1. ML MoSe<sub>2</sub> contacted by Ti<sub>2</sub>CCl<sub>2</sub>: ML-r²SCAN+rVV10 unrelaxed work of separation W<sub>sep</sub> 0.3 J/m^2
2. ML WSi<sub>2</sub>N<sub>4</sub> contacted by ZrSiSe: ML-r²SCAN+rVV10 unrelaxed work of separation W<sub>sep</sub> 0.3 J/m^2
3. monolayer GeSe on Bi(0001): ML-r²SCAN+rVV10 unrelaxed work of separation W<sub>sep</sub> 0.4 J/m^2
4. ML α-In<sub>2</sub>Se<sub>3</sub> (octahedral In down) contacted by Sb(0001): ML-r²SCAN+rVV10 unrelaxed work of separation W<sub>sep</sub> 0.3 J/m^2
5. monolayer BiOI on Os(10-10): ML-r²SCAN+rVV10 unrelaxed work of separation W<sub>sep</sub> 0.8 J/m^2
6. monolayer ZrSe3 on Pd(111): ML-r²SCAN+rVV10 unrelaxed work of separation W<sub>sep</sub> 1.8 J/m^2
7. ML SnS contacted by VS<sub>2</sub>: ML-r²SCAN+rVV10 unrelaxed work of separation W<sub>sep</sub> 0.4 J/m^2
8. ML BiOI contacted by RuAl(110): ML-r²SCAN+rVV10 unrelaxed work of separation W<sub>sep</sub> 0.7 J/m^2
9. ML MoSe<sub>2</sub> contacted by MoSi<sub>2</sub>(110): ML-r²SCAN+rVV10 unrelaxed work of separation W<sub>sep</sub> 0.8 J/m^2
10. monolayer Bi2Te3 on Cr(110): ML-r²SCAN+rVV10 unrelaxed work of separation W<sub>sep</sub> 3.4 J/m^2
11. ML WS<sub>2</sub> contacted by ZrN(100): ML-r²SCAN+rVV10 unrelaxed work of separation W<sub>sep</sub> 1.1 J/m^2
12. monolayer MoSSe (S side down) on Ir(110): ML-r²SCAN+rVV10 unrelaxed work of separation W<sub>sep</sub> 1.9 J/m^2
13. ML GeS contacted by In(001): ML-r²SCAN+rVV10 unrelaxed work of separation W<sub>sep</sub> 0.5 J/m^2
14. ML α-In<sub>2</sub>Se<sub>3</sub> (octahedral In down) contacted by Au(110): ML-r²SCAN+rVV10 unrelaxed work of separation W<sub>sep</sub> 0.9 J/m^2
15. ML PbI<sub>2</sub> contacted by Ti<sub>3</sub>C<sub>2</sub>Cl<sub>2</sub>: ML-r²SCAN+rVV10 unrelaxed work of separation W<sub>sep</sub> 0.2 J/m^2
16. ML Bi<sub>2</sub>Te<sub>3</sub> contacted by Pd(100): ML-r²SCAN+rVV10 unrelaxed work of separation W<sub>sep</sub> 2.4 J/m^2
17. monolayer GaS on ZrN(100): ML-r²SCAN+rVV10 unrelaxed work of separation W<sub>sep</sub> 1.5 J/m^2
18. ML SnSe<sub>2</sub> contacted by Ru(0001): ML-r²SCAN+rVV10 unrelaxed work of separation W<sub>sep</sub> 5.2 J/m^2
19. ML MoS<sub>2</sub> contacted by Pd(111): ML-r²SCAN+rVV10 unrelaxed work of separation W<sub>sep</sub> 1.5 J/m^2
20. ML MoSe<sub>2</sub> contacted by 1T-TaS<sub>2</sub>: ML-r²SCAN+rVV10 unrelaxed work of separation W<sub>sep</sub> 0.3 J/m^2
21. ML MoS<sub>2</sub> contacted by Cu<sub>3</sub>Au(111): ML-r²SCAN+rVV10 unrelaxed work of separation W<sub>sep</sub> 0.8 J/m^2
22. monolayer BiOCl on Tl(0001): ML-r²SCAN+rVV10 unrelaxed work of separation W<sub>sep</sub> 0.3 J/m^2
23. ML MoTe<sub>2</sub> contacted by NiAl(110): ML-r²SCAN+rVV10 unrelaxed work of separation W<sub>sep</sub> 0.8 J/m^2
24. ML MoSi<sub>2</sub>N<sub>4</sub> contacted by 1T-TaS<sub>2</sub>: ML-r²SCAN+rVV10 unrelaxed work of separation W<sub>sep</sub> 0.3 J/m^2
25. ML TiS<sub>3</sub> contacted by Bi(0001): ML-r²SCAN+rVV10 unrelaxed work of separation W<sub>sep</sub> 0.4 J/m^2
26. ML phosphorene contacted by Os(10-10): ML-r²SCAN+rVV10 unrelaxed work of separation W<sub>sep</sub> 5.0 J/m^2
27. monolayer ZrS2 on Cr(110): ML-r²SCAN+rVV10 unrelaxed work of separation W<sub>sep</sub> 2.9 J/m^2
28. monolayer GeS on Cr(100): ML-r²SCAN+rVV10 unrelaxed work of separation W<sub>sep</sub> 5.4 J/m^2
29. ML PtS<sub>2</sub> contacted by Zn(10-10): ML-r²SCAN+rVV10 unrelaxed work of separation W<sub>sep</sub> 0.5 J/m^2
30. ML WSi<sub>2</sub>N<sub>4</sub> contacted by Ni(111): ML-r²SCAN+rVV10 unrelaxed work of separation W<sub>sep</sub> 0.5 J/m^2
31. ML MoTe<sub>2</sub> contacted by Pd(100): ML-r²SCAN+rVV10 unrelaxed work of separation W<sub>sep</sub> 1.7 J/m^2